Estimates, from a fitted model

For each compound: ML-estimated shear modulus [GPa]; ML-estimated total thermal conductivity [W/(m K)]; ML-estimated bulk modulus [GPa]
Yb$_4$CoZn is 19 1.05 40.7
Nb$_2$As$_{0.53}$P$_{0.47}$C is 130 29.7 223
Na$_2$MnLi$_4$(TeO$_5$)$_2$ is 50 2.50 90
Cd$_{0.59}$Hg$_{0.41}$S is 17 1.84 57